formula & theory & CBM of the film relative to the substrate [eV] \\
\hline
Ia-3d Y3Al5O12(110) on F-43m GaAs(110) & ML-r2SCAN+rVV10 with HSE06 band edges & 1.39 \\